Ba4Mn3O10 (Cmce), (001) surface, from the bulk band edges by ML-DFT-HSE06 → VBM depth below vacuum 6.66 eV